Estimates, from a fitted model

Take the ML-estimated band gap of Na₂Hg₃S₄ to be 2.1 electron volts.
PdMgY₂O₆ is associated with an ML-estimated band-gap energy of 2.10 electron volts.
This thesis concerns F₂, which has an ML-estimated E_g of 5.81 electron volts.
The standard ML-estimated fundamental band gap of SbSeF is 2.37 electronvolts.
RbMnI₃ — ML-estimated band gap: 3.59 eV
Likewise, GeBiSe₃ possesses an ML-estimated band gap of 0.56 eV.
At 300 K, MgAgAsSe₄ (space group Pna2₁) has an ML-estimated fundamental band gap of 2.0 eV.
The ML-estimated band-gap energy characteristic of Sr₂TeO₅ is 4.3 eV.
ZnCd3Te4 exhibits an ML-estimated forbidden gap of 2.04 electron volts.
The room-temperature ML-estimated band gap E_g of K2TiCu2O4 comes to 2.51 eV.
material=ScAgV₂S₆, property=ML-estimated band gap, value=0.08 electron volts
Typical value at room temperature, ML-estimated bandgap of ordered Ba₀.₅Ca₀.₅WO₄: 4.38 eV